Estimates, from a fitted model

# ML-estimated modulus of compression [GPa]; ML-estimated formation enthalpy per atom [eV/atom]; ML-estimated total thermal conductivity [W/(cm K)]; ML-estimated linear thermal expansion coefficient [10⁻⁶/K]
CoPb2 (Pa-3) | 77 0.16 0.111 18.6
Tm2Zn | 59 -0.32 0.122 13.4
Cs0.83Sc0.86Fe0.86Se2 | 31.0 -1.36 0.0121 18.7
Tl2Au5 | 94 -0.03 0.278 20.5
rhombohedral Sb12Se (R-3m, #166) | 40.0 -0.05 0.068 14.7
B0.7Si0.3 | 155 -0.08 0.382 5.0
Yb6Ga23 | 65 -0.41 0.178 17.6
Ba3Zn13 | 46.3 -0.22 0.171 19.8
Ga2SiO5 | 147 -2.61 0.065 7.0
Y0.1Zr0.9O1.971 (P42/nmc) | 185 -3.79 0.0332 10.0
Ni2Mo3C0.3N0.7 | 343 -0.20 0.115 8.1
Sc2Se2S | 60 -2.00 0.0301 11.7
CrP8O15 | 28.5 -2.16 0.0355 16.8
Co(TaO3)3 | 195 -2.78 0.0297 5.3
CeSiPd3 | 108 -0.89 0.070 12.5
CdRuO3 | 198 -1.22 0.0420 8.1
tetragonal NaGaS2 (I-42d, #122) | 36.8 -1.16 0.0402 14.6
CsCoBr3 | 15.8 -1.31 0.0076 30.7
FeAg | 113 0.25 0.52 17.5
HfAl2O5 | 182 -3.58 0.074 7.7
Y2Te3O9 | 56 -2.20 0.0172 12.8
PrP6 | 52 -0.58 0.0333 9.6
FeC | 225 0.08 0.264 10.2
LaCo4P12 | 150 -0.60 0.090 8.6